Estimated by a model fitted to DFT

In on W's site next to Se on S's site in bulk 2H-WS2 was studied in ML-HSE06, where its binding energy at E_F = the valence band's top equals -0.06 eV.

Within ML-HSE06, a single Be atom replacing Hf adjacent to an extra Fe atom between lattice sites in monoclinic HfO2 is found to have a binding energy for Be_Hf(0) + Fe_i(+3) → Be_Hf–Fe_i(+3) of 2.24 eV.